According to an ML model of a dielectric-dependent hybrid + spin-orbit coupling, the Bi$_{0.5}$La$_{0.5}$LuO$_3$/PbZrO$_3$ interface on a (001) PbZrO$_3$ substrate (remark: this method failed a lab check) has a valence band offset ΔE$_v$ (positive if lower in PbZrO$_3$) of 0.0 eV.
At the ML-r²SCAN+rVV10 level, a (101) slab of BaAgPtSn$_2$ [I$\bar{4}$m2] shows an E$_{surf}$ of 0.9 J m-2.
According to ML-r2SCAN, ScHfCo6B4 [Pmmm] has an estimated bandgap energy of 0.0 eV.
According to ML-r²SCAN with HSE06's shift, amorphous HfO$_2$-TeO$_2$ (45 mol% TeO$_2$, balance HfO$_2$) (remark: a learned potential made the glass; this method failed a lab check) has an estimated Tauc band gap of 3.9 eV.